Estimated by a model fitted to DFT

Task: estimate the ML-predicted hybrid DFT (HSE06) result for Nb on Si's site next to interstitial F in α-quartz SiO2 [P3221] (remark: shallow levels aren't counted).
Answer: (-/2-) CTL below the CBM 0.82 eV

Q: What does ML-predicted hybrid DFT (HSE06) give for a Mn interstitial defect paired with a Si substitutional on Ge in alpha-quartz germanium dioxide [P3121, No. 152] (remark: shallow levels aren't counted)?
A: The (+/0) CTL below the CBM is 1.13 eV.

Q: What does surrogate hybrid DFT (HSE06) give for a Sc substitutional on Al paired with a Mo substitutional on Al in wurtzite aluminum nitride (remark: shallow levels aren't counted)?
A: The (0/-) CTL below the CBM is 1.09 eV.

Q: What does ML-hybrid DFT (HSE06) give for a vanadium substitutional on C paired with a Ge substitutional on Si in 3C-silicon carbide (remark: shallow levels aren't counted)?
A: The (+/0) CTL below the CBM is 0.34 eV.

Q: What does estimated hybrid DFT (HSE06) give for interstitial Ga paired with a Mo substitutional on Ga in wurtzite gallium nitride (remark: shallow levels aren't counted)?
A: The (4+/3+) CTL below the CBM is 2.71 eV.

Q: What does ML-predicted hybrid DFT (HSE06) give for Cd on Zr's site next to a vacancy of O in monoclinic ZrO2 [P21/c] (remark: shallow levels aren't counted)?
A: The (0/2-) CTL below the CBM is 1.09 eV.

Q: What does ML-estimated hybrid DFT (HSE06) give for Cl on O's site next to Li on Ga's site in β-Ga2O3 [C2/m] (remark: shallow levels aren't counted)?
A: The (2+/+) CTL below the CBM is 3.55 eV.

Q: What does ML-predicted hybrid DFT (HSE06) give for a La substitutional on Hf paired with a Br substitutional on O in monoclinic hafnium oxide [P21/c, No. 14] (remark: shallow levels aren't counted)?
A: The (2+/0) CTL below the CBM is 4.63 eV.